Estimates for ideal, clean interfaces

| Crystal | Method | Remark | Work of separation W_sep [J/m2] |
|---|---|---|---|
| Pt(100)/TiAlN2(001) [rock salt (100)] interface | surrogate r2SCAN+rVV10 | - | 3.93 |
| PrHg(110)/PtSe2(0001) interface | surrogate r2SCAN+rVV10 | - | 1.52 |
| ZnP2(001)/Sr2SnS4(010) interface | surrogate r2SCAN+rVV10 | - | 0.57 |
| Zn(0001)/CuGaS2(103) interface | surrogate r2SCAN+rVV10 | this method failed a lab check: work of separation | 0.92 |